Rough figures, taken from calculations and perturbed at random.

For the pair binding energy (neutral defects, energy released on pairing) for a lithium–germanium defect pair (Li_Al–Ge_Al) in wurtzite AlN (P63mc, no. 186), the approximate HSE06 value is 5.2 eV.
In the approximate HSE06 description of a vacancy–oxygen defect pair (V_N–O_N) in cubic BN (F-43m, no. 216) (remark: O_N–v_N can rearrange into a lower defect; v_N can rearrange into a lower defect), the pair binding energy (neutral defects, energy released on pairing) is about 3.87 eV.
Property: pair binding energy (neutral defects, energy released on pairing); system: a vacancy–antimony defect pair (V_O–Sb_Ge) in rutile GeO2 (P42/mnm, no. 136); approximate HSE06 value: 1.0 eV.
For a tungsten–selenium divacancy (V_W–V_Se) in 2H-WSe2, the pair binding energy (neutral defects, energy released on pairing) at the approximate HSE06 level of theory is 2.57 eV.
With exchange and correlation described by approximate HSE06, the pair binding energy (neutral defects, energy released on pairing) for a zirconium–magnesium defect pair (Zr_Si–Mg_Si) in alpha-quartz SiO2 (remark: Mg_Si–Zr_Si(0) has rearranged away from the named sites; the host may rearrange around Mg_Si–Zr_Si(0); the host may rearrange around Mg_Si(0)) is 1.8 eV.
Method: approximate HSE06; property: pair binding energy (neutral defects, energy released on pairing); structure: a tin–magnesium defect pair (Sn_Ga–Mg_Ga) in wurtzite GaN (P63mc, no. 186); value: about 3.6 eV.
Density functional theory with approximate HSE06 puts the pair binding energy (neutral defects, energy released on pairing) for a sulfur–oxygen defect pair (S_P–O_P) in zinc-blende GaP (F-43m, no. 216) (remark: the host may rearrange around O_P–S_P(0)) at about 1.53 eV.
The approximate HSE06 result for the pair binding energy (neutral defects, energy released on pairing) of a magnesium–arsenic defect pair (Mg_Ga–As_Ga) in zinc-blende GaAs is about 1.2 eV.
For Mg on Si's site next to interstitial Cu in α-quartz SiO2 (P3221) (remark: Mg_Si–Cu_i(0) can rearrange into a lower defect; Mg_Si–Cu_i can rearrange into a lower defect; the host may rearrange around Mg_Si(0)), the approximate HSE06 pair binding energy (neutral defects, energy released on pairing) is 8.14 eV.
The short answer is that the approximate HSE06 pair binding energy (neutral defects, energy released on pairing) for a lithium–barium defect pair (Li_i–Ba_Hf) in monoclinic HfO2 (P21/c, no. 14) (remark: the host may rearrange around Ba_Hf(0)) is 3.71 eV.
